Estimated by a model fitted to DFT

film of P4/mmm BaNb7O9 (001) on Pbam lead zirconate (001) | ML-predicted r²SCAN+rVV10 (remark: this method failed a lab check: work of separation) | ideal work of separation (W_sep) 2.57 J m-2
film of R3c BiAlO3 (11-20) on P-31m barium antimonate (10-12) | ML-predicted r²SCAN+rVV10 | ideal work of separation (W_sep) 1.53 J m-2
film of P6_3/mmc AlTi4N3 (0001) on Pnnm nickel diantimonide (110) | ML-predicted r²SCAN+rVV10 | ideal work of separation (W_sep) 3.95 J m-2
Cu3Au (111) on top of titanium monoboride (210) (FeB type) | ML-predicted r²SCAN+rVV10 (remark: this method has passed no lab check, and failed one on pairs that react) | separation work 3.49 J m-2
film of C2/m bismuth diselenide (10-1) on P4_2/ncm gold(I) iodide (001) | ML-predicted r²SCAN+rVV10 | ideal work of separation (W_sep) 0.2 J m-2
film of Fm-3m strontium polonide (100) on P4_32_12 zinc diphosphide (001) | ML-predicted r²SCAN+rVV10 | ideal work of separation (W_sep) 0.99 J m-2
film of P-3m1 SrZn2As2 (0001) on P6_3/mmc molybdenum ditelluride (0001) | ML-predicted r²SCAN+rVV10 | ideal work of separation (W_sep) 0.44 J m-2
film of Im-3m tungsten (111) on R-3m Bi4Se3 (0001) | ML-predicted r²SCAN+rVV10 | ideal work of separation (W_sep) 2.31 J m-2